* tetragonal YBiPa$_2$O$_8$ (#119): ML-r2SCAN meta-GGA maximum e$_{31}$,f 1.34 C m⁻²
* monoclinic Tl$_4$ZnSeBr$_8$Cl$_2$ (#4): ML-r2SCAN+rVV10 and r2SCAN maximum e$_{31}$,f 0.153 C m⁻²
* TlCuFe2Se2S2 (Pm): ML-r2SCAN meta-GGA maximum e$_{31}$,f 0.176 C m⁻²
* orthorhombic KRaPO$_4$ (#33): ML-r2SCAN meta-GGA maximum e$_{31}$,f 0.242 C m⁻²
* orthorhombic Ag$_2$CdSiSe$_2$Te$_2$ (#42): ML-r2SCAN meta-GGA maximum e$_{31}$,f 0.202 C m⁻²
* monoclinic NaSmGeO$_4$ (#4): ML-r2SCAN+rVV10 and r2SCAN maximum e$_{31}$,f 0.337 C m⁻²
* tetragonal AgCuAsO$_4$ (#82): ML-r2SCAN meta-GGA maximum e$_{31}$,f 0.62 C m⁻²
* tetragonal TeSe$_4$ (#121): ML-r2SCAN+rVV10 and r2SCAN maximum e$_{31}$,f 0.85 C m⁻²